Estimated by a model fitted to DFT

| Compound | Theory | Remark | Result |
|---|---|---|---|
| V(110) on CeO2(111) (fluorite structure) | estimated r2SCAN+rVV10 | this method failed a lab check: a work of adhesion's change between two substrates | work of separation (WoS) 3.47 J m⁻² |
| cubic FeCo (110) covered by C40 niobium digermanide (10-10) | estimated r2SCAN+rVV10 | - | work of interfacial separation 3.52 J m⁻² |
| layered antiperovskite Na4OI2 (001) covered by cubic lanthanum monoselenide (100) | estimated r2SCAN+rVV10 | this method failed a lab check: work of separation | work of interfacial separation 0.26 J m⁻² |
| ferroelectric orthorhombic zirconia (100) covered by B2 HoMg (110) | estimated r2SCAN+rVV10 | this method failed a lab check: work of separation | work of interfacial separation 2.01 J m⁻² |